Machine-learning estimates, not calculations

Mg$_3$Sb$_2$(0001) with a LaMg$_3$(111) overlayer by ML-r2SCAN+rVV10 (remark: this method failed a lab check: work of separation) -> separation work 1.41 J/m^2
GaP(110) with a Nb$_3$Sn(110) overlayer by ML-r2SCAN+rVV10 (remark: this method failed a lab check: work of separation) -> separation work 3.53 J/m^2
R-3m Bi4Se3(0001) on Fd-3m HfMo2(110) by ML-r2SCAN+rVV10 -> separation work 2.82 J/m^2
SrSn(001) with a Cu(100) overlayer by ML-r2SCAN+rVV10 -> separation work 1.75 J/m^2
KI(100) with a ZnAl$_2$S$_4$(100) overlayer by ML-r2SCAN+rVV10 -> separation work 0.29 J/m^2
AlO$_2$H(100) with a V$_3$S(110) overlayer by ML-r2SCAN+rVV10 (remark: this method failed a lab check: work of separation) -> separation work 0.79 J/m^2
ThSiO$_4$(110) with a ZnO(10$\bar{1}$0) overlayer by ML-r2SCAN+rVV10 -> separation work 1.18 J/m^2
Pm-3m SmRh(111) on P63/mmc Ti(0001) by ML-r2SCAN+rVV10 -> separation work 4.08 J/m^2
V$_5$Si$_3$(110) with a Mo$_5$Si$_3$(110) overlayer by ML-r2SCAN+rVV10 -> separation work 5.93 J/m^2
Bi$_2$SiO$_5$(110) with a CdZnTe$_2$(100) [zincblende (110)] overlayer by ML-r2SCAN+rVV10 -> separation work 0.36 J/m^2
Pnma PtGe(001) on Amm2 BaTiO3(100) by ML-r2SCAN+rVV10 (remark: this method failed a lab check: work of separation) -> separation work 1.25 J/m^2
Pm-3m RuAl(110) on Im-3m Fe(110) by ML-r2SCAN+rVV10 -> separation work 4.36 J/m^2
GdGaO$_3$(100) with an AlSb(110) overlayer by ML-r2SCAN+rVV10 -> separation work 0.92 J/m^2
SnSe$_2$(0001) with a Pd(110) overlayer by ML-r2SCAN+rVV10 (remark: this method failed a lab check: work of separation) -> separation work 1.98 J/m^2
Fd-3m Si(100) on P4/nmm Bi2OS2(001) by ML-r2SCAN+rVV10 -> separation work 1.24 J/m^2
Ag$_3$AsS$_4$(010) with an AgCuS(100) overlayer by ML-r2SCAN+rVV10 -> separation work 0.6 J/m^2
RaF$_2$(111) with a Pt(111) overlayer by ML-r2SCAN+rVV10 (remark: this method failed a lab check: work of separation) -> separation work 1.75 J/m^2
Fm-3m Al(111) on Pnma SrCaSn(001) by ML-r2SCAN+rVV10 (remark: this method failed a lab check: work of separation) -> separation work 1.13 J/m^2
P-421c Pd4Se(100) on Fm-3m CaF2(110) by ML-r2SCAN+rVV10 (remark: this method failed a lab check: work of separation) -> separation work 0.65 J/m^2
C2/m NbTe2(10-1) on P63/mmc Ti(10-10) by ML-r2SCAN+rVV10 -> separation work 2.17 J/m^2
I4/mcm Nb5Ge3(211) on Pnma HfSi(001) by ML-r2SCAN+rVV10 -> separation work 3.74 J/m^2
V$_3$Si(100) with a ZrSi(010) overlayer by ML-r2SCAN+rVV10 -> separation work 3.42 J/m^2
P63/mmc Zr(0001) on Fm-3m Ag(110) by ML-r2SCAN+rVV10 -> separation work 2.87 J/m^2
LiNbO$_2$(0001) with a BeS(100) overlayer by ML-r2SCAN+rVV10 -> separation work 1.45 J/m^2
Ni(111) with a NbAs(101) overlayer by ML-r2SCAN+rVV10 -> separation work 3.48 J/m^2
Pt(001) on TiSi2(111) (C49 structure) by ML-r2SCAN+rVV10 (remark: this method has passed no lab check, and failed one on pairs that react) -> ideal work of separation (W$_{sep}$) 4.58 J/m^2
CaP(10$\bar{1}$0) with a Bi$_2$Al$_4$O$_9$(010) overlayer by ML-r2SCAN+rVV10 -> separation work 1.54 J/m^2
GeSe(001) with a ZrSe$_3$(001) overlayer by ML-r2SCAN+rVV10 -> separation work 0.27 J/m^2
LuNbO$_4$(22$\bar{1}$) with a LaVO$_4$(001) overlayer by ML-r2SCAN+rVV10 -> separation work 1.28 J/m^2
P63/mmc Re(0001) on R-3m As(0001) by ML-r2SCAN+rVV10 -> separation work 2.03 J/m^2
cubic GeTe(111) with a BaSe$_3$(100) overlayer by ML-r2SCAN+rVV10 -> separation work 0.55 J/m^2
hexagonal MoTe$_2$(0001) with a 4H SiC(0001)B overlayer by ML-r2SCAN+rVV10 -> separation work 0.61 J/m^2